# Predictions of a model fitted to DFT for real and hypothetical materials

Ge2MoO7 (P21/m) was studied in ML-DFT-r2SCAN, where its total (electronic + ionic) dielectric constant equals 13.0.
Within ML-DFT-r2SCAN, Ca2Al6O11 (No. 58) is found to have a total (electronic + ionic) dielectric constant of 10.3.
Within ML-DFT-HSE06, YAsO4 (No. 141) is found to have a total (electronic + ionic) dielectric constant of 9.3.
Within ML-r2SCANh, Bi4Ge3O12 (No. 220) is found to have a total (electronic + ionic) dielectric constant of 14.9.
Within ML-r2SCAN and HSE06, LiPaVO5 (Amm2) is found to have a total (electronic + ionic) dielectric constant of 19.1.
Cs3ZrOF5 (No. 107) was studied in ML-r2SCAN and HSE06, where its total (electronic + ionic) dielectric constant equals 8.5.
Within ML-r2SCAN+U and HSE06, Rb2MnTeO6 (P-31c) is found to have a total (electronic + ionic) dielectric constant of 8.6.
BiIn2ScO6 (No. 146) was studied in ML-r2SCAN+U and HSE06, where its total (electronic + ionic) dielectric constant equals 24.1.
Within ML-DFT-r2SCAN, Sr3Lu2O6 (I4/mmm) is found to have a total (electronic + ionic) dielectric constant of 26.5.
CrVO4 (No. 143) was studied in ML-r2SCAN+U and HSE06, where its total (electronic + ionic) dielectric constant equals 20.2.
NaHoSe2 (P4/mnc) was studied in ML-DFT-r2SCAN, where its total (electronic + ionic) dielectric constant equals 14.4.
Within ML-r2SCAN+U, with HSE06's ε∞, CaMnAl2O6 (No. 151) is found to have a total (electronic + ionic) dielectric constant of 10.3.
Within ML-DFT-r2SCAN, Nd2O2Se (I4/mmm) is found to have a total (electronic + ionic) dielectric constant of 20.6.
YScWO6 (P-31c) was studied in ML-DFT-r2SCAN, where its total (electronic + ionic) dielectric constant equals 29.0.
Cl2O3 (No. 19) was studied in ML-r2SCAN and r2SCAN+rVV10, where its total (electronic + ionic) dielectric constant equals 6.01.
Within ML-DFT-HSE06, Mn2Ti3O8 (No. 35) is found to have a total (electronic + ionic) dielectric constant of 35.6.
Within ML-PBE0, Sr2LaOsO6 (No. 14) is found to have a total (electronic + ionic) dielectric constant of 21.3.
NaLiRuNbO6 (No. 7) was studied in ML-DFT-HSE06, where its total (electronic + ionic) dielectric constant equals 53.0.
Cs3PdF5 (P4/mbm) was studied in ML-DFT-r2SCAN, where its total (electronic + ionic) dielectric constant equals 7.7.
Within ML-r2SCAN+rVV10, C11H12N2O9 (No. 2) is found to have a total (electronic + ionic) dielectric constant of 4.84.
BaH26C33O5 (No. 167) was studied in ML-DFT-r2SCAN, where its total (electronic + ionic) dielectric constant equals 3.84.
Within ML-r2SCAN and r2SCAN+rVV10, In2TeSe2 (No. 109) is found to have a total (electronic + ionic) dielectric constant of 8.7.
K2Zn3O4 (C2/c) was studied in ML-DFT-r2SCAN, where its total (electronic + ionic) dielectric constant equals 9.9.
SrFe2SiO3N2 (P212121) was studied in ML-DFT-r2SCAN, where its total (electronic + ionic) dielectric constant equals 14.3.